Ca$_2$SbN$_3$ (space group C2/m, #12)
functional: ML-DFT-r2SCAN
frequency of the highest polar LO mode: 660 cm⁻¹

Rb$_2$BaV$_4$MoO$_{15}$ (space group P4/nbm, #125)
functional: ML-DFT-r2SCAN
frequency of the highest polar LO mode: 1031 cm⁻¹

NaLi2PS4 (space group I-42m)
functional: ML-DFT-r2SCAN
frequency of the highest polar LO mode: 582 cm⁻¹

Mg$_3$TeO$_6$ (magnesium orthotellurate) (space group P2$_1$/c, #14)
functional: ML-DFT-r2SCAN
frequency of the highest polar LO mode: 793 cm⁻¹

Te2O4F (space group Cc)
functional: ML-r2SCAN+U and HSE06
frequency of the highest polar LO mode: 828 cm⁻¹

NaAlW$_2$Se$_4$O$_4$ (space group P2/c, #13)
functional: ML-r2SCAN+U and HSE06
frequency of the highest polar LO mode: 947 cm⁻¹

ZnSiAs2 (space group I-42d)
functional: ML-DFT-r2SCAN
frequency of the highest polar LO mode: 412 cm⁻¹

ordered HgGe$_{0.5}$Si$_{0.5}$P$_2$ (space group I-4, #82)
functional: ML-DFT-r2SCAN
frequency of the highest polar LO mode: 467 cm⁻¹

Tl$_6$TeI$_4$ (space group P4/mnc, #128)
functional: ML-r2SCAN and r2SCAN+rVV10
frequency of the highest polar LO mode: 127 cm⁻¹

RaLa$_2$Ag$_2$Se$_3$S$_2$ (space group Cmcm, #63)
functional: ML-r2SCAN+rVV10 and r2SCAN
frequency of the highest polar LO mode: 279 cm⁻¹

Sr$_2$As$_7$Br (space group P2$_1$3, #198)
functional: ML-DFT-r2SCAN
frequency of the highest polar LO mode: 262 cm⁻¹

CaHfTiSb4Pt4 (space group I-42m)
functional: ML-DFT-r2SCAN
frequency of the highest polar LO mode: 258 cm⁻¹

Sc$_2$VO$_4$(AsO$_4$) (space group I-4m2, #119)
functional: ML-DFT-r2SCAN
frequency of the highest polar LO mode: 992 cm⁻¹

LaHfCl7 (space group P21)
functional: ML-DFT-r2SCAN
frequency of the highest polar LO mode: 351 cm⁻¹

Ca$_3$ZnIrWO$_9$ (space group P2$_1$/c, #14)
functional: ML-PBEsol+U
frequency of the highest polar LO mode: 750 cm⁻¹

NaTi$_3$Ga$_2$PHO$_{11}$ (space group C222$_1$, #20)
functional: ML-r2SCAN+U and HSE06
frequency of the highest polar LO mode: 2593 cm⁻¹